# Output of a DFT surrogate for materials that may not exist

According to ML-r2SCAN+D4, the (11-23) surface of UB in R-3m has an electron work function of 3.02 eV.